Estimated by a model fitted to DFT

estimated r2SCAN+rVV10 gives P63/mmc RhTe(10-11) on I4/mmm In(101) a work of separation of 2.06 J/m².

estimated r2SCAN+rVV10 predicts that a B2 TbMg(110)/rhombohedral RbNdO<sub>2</sub>(10-14) junction (remark: this method failed a lab check: work of separation) has a work of separation of 0.79 J/m².

estimated r2SCAN+rVV10 predicts that a tetragonal FePt(001)/trigonal MgAl<sub>2</sub>C<sub>2</sub>(10-11) junction (remark: this method failed a lab check: work of separation) has a work of separation of 2.13 J/m².

estimated r2SCAN+rVV10 gives a hexagonal GaS(0001)/orthorhombic Ag<sub>2</sub>GeS<sub>3</sub>(100) junction a work of separation of 0.25 J/m².

estimated r2SCAN+rVV10 gives a bcc Li(100)/triclinic HfZrO<sub>4</sub>(101) [baddeleyite (-101)] junction (remark: this method failed a lab check: work of separation) a work of separation of 1.6 J/m².

estimated r2SCAN+rVV10 predicts that a bcc Mo(110)/rock-salt KF(100) junction (remark: this method failed a lab check: work of separation) has a work of separation of 0.39 J/m².

estimated r2SCAN+rVV10 gives Fm-3m LaSb(100) on Fm-3m Cs2PbCl6(100) (remark: this method failed a lab check: work of separation) a work of separation of 0.23 J/m².

estimated r2SCAN+rVV10 gives PtSi(210) with a Mo(110) overlayer (remark: this method has passed no lab check, and failed one on pairs that react) a work of separation of 3.61 J/m².

estimated r2SCAN+rVV10 predicts that a CsCl-type HoHg(110)/tetragonal MoO<sub>2</sub>(100) junction has a work of separation of 2.49 J/m².

estimated r2SCAN+rVV10 gives an A15 Cr<sub>3</sub>Si(100)/fcc Ag(100) junction a work of separation of 2.56 J/m².

estimated r2SCAN+rVV10 gives a Heusler Co<sub>2</sub>FeSi(100)/A15 Cr<sub>3</sub>Si(100) junction a work of separation of 5.32 J/m².

estimated r2SCAN+rVV10 predicts that TiC(001) with a Rh(001) overlayer (remark: this method has passed no lab check, and failed one on pairs that react) has a work of separation of 3.8 J/m².

estimated r2SCAN+rVV10 predicts that P6/mmm NbB2(11-20) on Pm-3m FeCo(110) has a work of separation of 4.34 J/m².

estimated r2SCAN+rVV10 gives P-62m Pd2Ge(11-21) on Fm-3m Ni(100) a work of separation of 3.66 J/m².

estimated r2SCAN+rVV10 gives Pm-3m HoHg(100) on P63/mmc Pt2B(0001) a work of separation of 4.14 J/m².

estimated r2SCAN+rVV10 gives a tetragonal CoPt(101)/tetragonal Hf<sub>2</sub>Ge(211) junction a work of separation of 3.96 J/m².

estimated r2SCAN+rVV10 predicts that a cubic TiW(111) [bcc (111)]/rhombohedral RbTmS<sub>2</sub>(10-14) junction (remark: this method failed a lab check: work of separation) has a work of separation of 1.75 J/m².

estimated r2SCAN+rVV10 predicts that Cmcm FeAl6(100) on P4mm PbTiO3(100) (remark: this method failed a lab check: work of separation) has a work of separation of 1.56 J/m².

estimated r2SCAN+rVV10 gives a tetragonal TiAl<sub>3</sub>(112)/hexagonal ZnO(11-20) junction (remark: this method failed a lab check: work of separation) a work of separation of 2.42 J/m².

estimated r2SCAN+rVV10 gives a cubic LaMg(100)/CsCl-type TbZn(100) junction a work of separation of 2.08 J/m².

estimated r2SCAN+rVV10 gives a WC-type ZrTe(11-20)/fluorite-type NiSi<sub>2</sub>(111) junction a work of separation of 1.97 J/m².

estimated r2SCAN+rVV10 predicts that a pyrite-type PdAs<sub>2</sub>(100)/cubic YPt<sub>3</sub>(110) junction has a work of separation of 2.93 J/m².

estimated r2SCAN+rVV10 predicts that a cubic InP(110)/pyrite-type PtAs<sub>2</sub>(110) junction has a work of separation of 1.53 J/m².

estimated r2SCAN+rVV10 gives a rhombohedral Bi<sub>2</sub>Se<sub>3</sub>(0001)/rhombohedral Sb<sub>2</sub>Te<sub>3</sub>(0001) junction a work of separation of 0.32 J/m².

estimated r2SCAN+rVV10 gives a monoclinic Ni<sub>3</sub>Sn<sub>4</sub>(001)/hexagonal Ti<sub>2</sub>AlC(0001) junction a work of separation of 3.74 J/m².

estimated r2SCAN+rVV10 predicts that a cubic LaB<sub>6</sub>(111)/orthorhombic BaPbO<sub>3</sub>(110) junction (remark: this method failed a lab check: work of separation) has a work of separation of 3.11 J/m².

estimated r2SCAN+rVV10 gives a cubic CoGa(110)/cubic RbCl(100) junction (remark: this method failed a lab check: work of separation) a work of separation of 0.3 J/m².

estimated r2SCAN+rVV10 gives a cubic AcH<sub>2</sub>(110)/scheelite-type CaZnF<sub>4</sub>(112) junction (remark: this method failed a lab check: work of separation) a work of separation of 1.31 J/m².

estimated r2SCAN+rVV10 gives YB<sub>6</sub>(111) with a Ga(010) overlayer (remark: this method has passed no lab check, and failed one on pairs that react) a work of separation of 1.22 J/m².

estimated r2SCAN+rVV10 predicts that a cubic CoAl(111)/γ′-Cu<sub>3</sub>Al(021) junction has a work of separation of 3.76 J/m².

estimated r2SCAN+rVV10 gives a bcc Ta(100)/cubic ScS(100) junction a work of separation of 2.09 J/m².

estimated r2SCAN+rVV10 predicts that Pm-3m NbRh3(111) on R-3c RhF3(01-12) (remark: this method failed a lab check: work of separation) has a work of separation of 2.13 J/m².